However they are worded, all statements below give machine-learned estimates of the named method's results, not calculations or measurements. Some random noise has been added.

Using ML-HSE06, we find that the E$_{bind}$ for neutral defects (energy released on pairing) for the ($\mathrm{B_{Si}}$ + $\mathrm{Ta_{Si}}$) complex in N$_{2}$OSi$_{2}$ (Cmc2$_{1}$) is about 5.3 eV.
Note that the ML-HSE06 E_bind (neutral pair from neutral constituents, positive = bound) for Re on W's site next to interstitial Hf in 2H-WS2 (P63/mmc) is 0.81 eV.
For the pairing energy (neutral pair from neutral constituents, positive means attraction) of a substitutional B impurity at the Zn site paired with a Pt interstitial in zinc-blende ZnS (F4̄3m), ML-HSE06 yields about 2.13 eV.
The pairing energy (neutral pair from neutral constituents, positive = bound) for the P–Na complex (P_W–Na_i) in 2H-tungsten diselenide, according to ML-HSE06, is 1.44 eV.
If you need the binding energy Eb for neutral defects (positive means attraction) for the vanadium interstitial neighboring a missing As atom in zincblende aluminium arsenide, ML-HSE06 gives 2.89 eV.
Here the complex binding energy (positive = bound) for neutral defects for substitutional Si on the P site complexed with an interstitial Cu atom in ZB InP is given by ML-HSE06 as 1.82 eV.
Density functional theory with ML-HSE06 puts the complex binding energy (neutral defects, isolated defects minus complex) for the Au(Ti)-Cu(Ti) complex in antiferrodistortive SrTiO3 at 0.46 eV.
The table lists the ML-HSE06 binding energy (energy released on pairing) for neutral pair from neutral constituents for the Ni_i-Nb_Al complex in corundum (aluminium oxide) as 1.79 eV.
The ML-HSE06 functional places the binding energy (positive if they attract) (between neutral defects) for a vacancy of Mg next to Zn on Mg's site in MgO (Fm-3m) at 0.68 eV.
For interstitial Co next to interstitial Fe in wurtzite BeO (P63mc), we find the ML-HSE06 binding energy (positive if they attract) (between neutral defects) to be 0.12 eV.
Our ML-HSE06 estimate of the binding energy (positive if they attract) (between neutral defects) for Zr on In's site next to interstitial N in bixbyite In2O3 (Ia-3) is 2.1 eV.
